# Output of a DFT surrogate for possibly hypothetical materials (not calculations)

[ML-r2SCAN] Na₂PdO₂ (space group I4̄m2): ∂E_g/∂p = 23 meV/GPa
[ML-r2SCAN] La₃IrPtIn₃ (space group P4/nmm): CIELAB lightness = 77.6
[ML-r²SCAN with HSE06 band edges] zinc gallium telluride (space group I4̄), Te vacancy, in the growth limit that most favours this defect (remark: further charges may be stable): defect formation energy ΔH_D,q (q = 0, E_F = E_V) = 1.98 eV
[ML-r²SCAN+U+rVV10] LiPd3Br8 (space group R-3m): magnetic moment per atom = 0.015 μB per atom
[ML-r2SCAN] Na3AgSe2 (space group Ibam): ZPE = 24.0 meV/atom
[ML-r²SCAN+rVV10] MgMnTeSe (space group Pm): volumetric mass density = 4.15 g/cc
[ML-r²SCAN+U] Rb2CsNiF6 (space group R-3): ΔE_f with SOC = -2.64 eV atom⁻¹
[ML-r2SCAN] MnRh₃Al₂ (space group P4/mmm): electronic DOS at the Fermi energy = 0.230 per eV per atom